At the ML-r²SCAN with HSE06's shift level, glassy indium-antimony-sulfur (21 at.% In, 10 at.% Sb and 69 at.% S) (remark: a learned potential made the glass; this method failed a lab check) shows a predicted Tauc band gap of 1.85 eV.
At the ML-r2SCAN level, Vac(Au)⁰ in LaNi4Au in P-6m2 (Au-rich) shows a formation enthalpy of 1.57 eV.